Surrogate-model predictions for known or invented materials (not calculations):

| crystal | space group | case | method | result |
|---|---|---|---|---|
| Mg5TeSe3S | P-1 | - | ML-r2SCAN meta-GGA | hydrostatic bulk modulus 58 GPa |
| Zn5Ti4Ta2O18 | R-3 | neutral O vacancy | ML-r2SCAN+rVV10 | change of the net moment by a vacancy 0.003 μB |
| Sr₈WSn₂O₁₄ | C2 | absolute temperature 300 K | ML-r2SCAN meta-GGA | heat capacity weighted anharmonic linewidth percent of frequency 4.59 |
| Na₂CdZrTe₄ | Pmn2₁ | - | ML-r2SCAN+rVV10 | zero point energy 20.4 meV/atom |